## YCuZn2 (space group Cmmm)
ML-HSE06 results
predicted VBM–CBM gap: 0.0 eV

## monoclinic C13H15BiN3O5 (space group Pc)
ML-HSE06 results
predicted VBM–CBM gap: 4.0 eV

## hexagonal Pt2NaK3O6 (space group P63)
ML-HSE06 results
predicted VBM–CBM gap: 3.3 eV

## monoclinic C2H10F7N2Ta (space group C2/c)
ML-HSE06 results
predicted VBM–CBM gap: 7.3 eV